Estimates for ideal, clean interfaces

Pb(001)–Ti-terminated CaTiO3(010) interface
functional: ML-estimated r²SCAN+rVV10
remark: this method failed a lab check: a work of adhesion's change between two substrates
interface separation energy: 0.45 J/m²

L12 TmIn3(100)/tetragonal Fe2B(001) interface
functional: ML-estimated r²SCAN+rVV10
work of separation per unit area: 3.07 J/m²

body-centered cubic V(100)/cubic InAs(100) interface
functional: ML-estimated r²SCAN+rVV10
remark: this method failed a lab check: work of separation
work of separation per unit area: 3.4 J/m²

anosovite-type Ta3N5(001)/orthorhombic Si2N2O(100) interface
functional: ML-estimated r²SCAN+rVV10
work of separation per unit area: 1.77 J/m²

P63/mmc Ta3AlC2(0001) on Pm-3m VIr3(111)
functional: ML-estimated r²SCAN+rVV10
work of separation per unit area: 5.98 J/m²

R-3m AgScO2(01-12) on F-43m YNiSb(100)
functional: ML-estimated r²SCAN+rVV10
work of separation per unit area: 1.52 J/m²

orthorhombic Ta3S2(010)/Cu3Au-type NbIr3(110) interface
functional: ML-estimated r²SCAN+rVV10
work of separation per unit area: 2.16 J/m²

tetragonal Ba2Nb5O9(001)/hexagonal WB2(10-12) interface
functional: ML-estimated r²SCAN+rVV10
work of separation per unit area: 2.18 J/m²

hexagonal Re(10-10)/face-centered cubic Au(100) interface
functional: ML-estimated r²SCAN+rVV10
work of separation per unit area: 3.39 J/m²

body-centered cubic Ta(100)/hexagonal YCu5(0001) interface
functional: ML-estimated r²SCAN+rVV10
work of separation per unit area: 3.61 J/m²

orthorhombic Cu3Ge(001)/NaCl-type TbAs(100) interface
functional: ML-estimated r²SCAN+rVV10
work of separation per unit area: 1.51 J/m²

rhombohedral PdCoO2(01-12)/rhombohedral NaNO3(11-20) interface
functional: ML-estimated r²SCAN+rVV10
remark: this method failed a lab check: work of separation
work of separation per unit area: 0.78 J/m²

tetragonal LaOBr(001)/tetragonal AgTcO4(001) interface
functional: ML-estimated r²SCAN+rVV10
work of separation per unit area: 0.35 J/m²

δ-TaNi3(010)/orthorhombic La4O4Se3(100) interface
functional: ML-estimated r²SCAN+rVV10
remark: this method failed a lab check: work of separation
work of separation per unit area: 2.03 J/m²

face-centered cubic Au(110)/Cu3Au-type NbIr3(110) interface
functional: ML-estimated r²SCAN+rVV10
work of separation per unit area: 3.42 J/m²

cubic KZnF3(100)/tetragonal Ga2AsP(100) [zincblende (110)] interface
functional: ML-estimated r²SCAN+rVV10
work of separation per unit area: 0.82 J/m²